Estimates for ideal, clean interfaces

estimated r2SCAN+rVV10 predicts that P4/mbm V3B2(100) on Pm-3m TbMg(110) has a separation work of 3 J/m².
estimated r2SCAN+rVV10 predicts that La(001) on Sr-terminated SrHfO₃(101) (remark: this method failed a lab check: a work of adhesion's change between two substrates) has an ideal work of separation (W_sep) of 1.1 J/m².
estimated r2SCAN+rVV10 predicts that a film of RuAl(110) (Pm3̄m) on NdMg₂(110) (Fd3̄m) has a separation work of 3.1 J/m².
estimated r2SCAN+rVV10 predicts that a film of Sb₂Te(0001) (P3̄m1) on Nb₅Te₄(110) (I4/m) has a separation work of 0.3 J/m².
estimated r2SCAN+rVV10 predicts that a film of TbTe(100) (Fm3̄m) on SrMg(100) (Pm3̄m) has a separation work of 1 J/m².
estimated r2SCAN+rVV10 gives Cmmm Ta5B6(010) on I4/mcm Mo5Si3(100) a separation work of 4.9 J/m².
estimated r2SCAN+rVV10 predicts that Pm-3m ThTe(110) on Fd-3m Ge(100) (remark: this method failed a lab check: work of separation) has a separation work of 1.6 J/m².
estimated r2SCAN+rVV10 gives Pm-3m NiAl(110) on P6/mmm SrPd5(11-21) a separation work of 3 J/m².
estimated r2SCAN+rVV10 predicts that a film of Ti₂C(100) (Fd3̄m) on PbTiO₃(210) (P4mm) (remark: this method failed a lab check: work of separation) has a separation work of 3.5 J/m².
estimated r2SCAN+rVV10 gives a film of PbF₂(110) (Fm3̄m) on C(111) (Fd3̄m) a separation work of 0.5 J/m².
estimated r2SCAN+rVV10 predicts that a film of PtSi(101) (Pnma) on Nb₂GaC(0001) (P6₃/mmc) has a separation work of 4.4 J/m².
estimated r2SCAN+rVV10 predicts that P63/mmc Ru(0001) on Pbcm PbO(100) (remark: this method failed a lab check: work of separation) has a separation work of 1.3 J/m².
estimated r2SCAN+rVV10 gives P2/c MgWO4(010) on C2/c BiO2(11-1) a separation work of 0.5 J/m².
estimated r2SCAN+rVV10 gives a film of W(111) (Im3̄m) on Ti₆Ge₅(011) (Ibam) a separation work of 4.4 J/m².
estimated r2SCAN+rVV10 predicts that a film of FePt(001) (P4/mmm) on NbN(100) (Fm3̄m) has a separation work of 2.9 J/m².
estimated r2SCAN+rVV10 predicts that a film of HfSiO₄(100) (I4₁/amd) on ThO₂(111) (Fm3̄m) has a separation work of 1.3 J/m².
estimated r2SCAN+rVV10 predicts that a film of Bi₂Ir₂O₇(110) (Fd3̄m) on Sr₂SnS₄(100) (Ama2) (remark: this method failed a lab check: work of separation) has a separation work of 1.2 J/m².
estimated r2SCAN+rVV10 predicts that a film of AlO₂H(100) (Pnma) on InP(100) (F4̄3m) has a separation work of 0.5 J/m².
estimated r2SCAN+rVV10 predicts that a film of MgTe(101̄0) (P6₃mc) on BiO₂(111) (C2/c) has a separation work of 1.6 J/m².
estimated r2SCAN+rVV10 gives a film of PbSe(100) (Fm3̄m) on CaMg₂N₂(0001) (P3̄m1) a separation work of 0.7 J/m².
estimated r2SCAN+rVV10 gives a film of PtGe(011) (Pnma) on K₂PtCl₆(111) (Fm3̄m) (remark: this method failed a lab check: work of separation) a separation work of 0.5 J/m².
estimated r2SCAN+rVV10 predicts that Pnma LaYO3(100) on R-3m CuCrO2(1-102) has a separation work of 1.8 J/m².
estimated r2SCAN+rVV10 gives Fm-3m Pd(100) on I4mm Pb2ZrTiO6(100) [perovskite (110)] (remark: this method failed a lab check: work of separation) a separation work of 1.7 J/m².
estimated r2SCAN+rVV10 gives a film of HfMo₂(110) (Fd3̄m) on Sr₂GeSe₄(010) (Ama2) (remark: this method failed a lab check: work of separation) a separation work of 2.1 J/m².